Estimates for ideal, clean interfaces

{"formula": "TiRe (110) deposited on BiI₃ (01-12)", "xc": "ML-predicted r²SCAN+rVV10", "remark": "this method failed a lab check: work of separation", "ideal work of separation (W_sep) [J m-2]": 2.1}
{"formula": "Zr₃AlN (001) deposited on Be (0001)", "xc": "ML-predicted r²SCAN+rVV10", "ideal work of separation (W_sep) [J m-2]": 3.1}
{"formula": "CoSi₂ (111) deposited on BaBr₂ (001)", "xc": "ML-predicted r²SCAN+rVV10", "remark": "this method failed a lab check: work of separation", "ideal work of separation (W_sep) [J m-2]": 0.5}
{"formula": "Nb₂AlC (0001) deposited on Zr (10-10)", "xc": "ML-predicted r²SCAN+rVV10", "ideal work of separation (W_sep) [J m-2]": 4.2}
{"formula": "Ta₂GaC (0001) deposited on WB (001)", "xc": "ML-predicted r²SCAN+rVV10", "ideal work of separation (W_sep) [J m-2]": 5.8}
{"formula": "Pm-3m YPt3(100) on I4/mmm K2HgO2(001)", "xc": "ML-predicted r²SCAN+rVV10", "remark": "this method failed a lab check: work of separation", "ideal work of separation (W_sep) [J m-2]": 0.6}
{"formula": "I-42d CuInTe2(103) on I41/amd CaCrO4(101)", "xc": "ML-predicted r²SCAN+rVV10", "ideal work of separation (W_sep) [J m-2]": 0.7}
{"formula": "Fm-3m Th(100) on F-43m TiCoSb(100)", "xc": "ML-predicted r²SCAN+rVV10", "remark": "this method failed a lab check: work of separation", "ideal work of separation (W_sep) [J m-2]": 2.5}
{"formula": "Nb₅N₆ (0001) deposited on hexagonal BN (0001)", "xc": "ML-predicted r²SCAN+rVV10", "remark": "this method failed a lab check: work of separation", "ideal work of separation (W_sep) [J m-2]": 1}
{"formula": "I4/mmm Pa(110) on Pnma Nb2C(100)", "xc": "ML-predicted r²SCAN+rVV10", "ideal work of separation (W_sep) [J m-2]": 4.6}
{"formula": "Au (111) deposited on P₂O₅ (100)", "xc": "ML-predicted r²SCAN+rVV10", "remark": "this method failed a lab check: work of separation", "ideal work of separation (W_sep) [J m-2]": 0.2}
{"formula": "SnO (001) deposited on AgBr (100)", "xc": "ML-predicted r²SCAN+rVV10", "ideal work of separation (W_sep) [J m-2]": 0.5}